Estimated by a model fitted to DFT

baddeleyite-type HfO$_2$, Cr interstitial defect neighboring Ti on the Hf site
functional: ML-predicted HSE06
association energy for neutral defects (energy cost of separating the pair): 0.95 eV